# Learned estimates of DFT results for materials that may not exist (not calculations)

formula	symmetry	theory	result
CoIn<sub>3</sub>Al<sub>8</sub>As<sub>12</sub>	#1	ML-r2SCAN+rVV10	crystal binding energy relative to isolated atoms 3.8 eV atom⁻¹
Zr<sub>6</sub>Al<sub>2</sub>Sn<sub>6</sub>ClO<sub>2</sub>	#160	ML-DFT-r2SCAN	average acoustic velocity 3.0 km s⁻¹
Ge<sub>6</sub>MgNi	#38	ML-DFT-r2SCAN	magnetic polarization J 0.01 T
Rh(001) on ZrO2(−111) (baddeleyite structure)	-	ML-r2SCAN+rVV10	equilibrium interface separation d<sub>eq</sub> 1.5 Å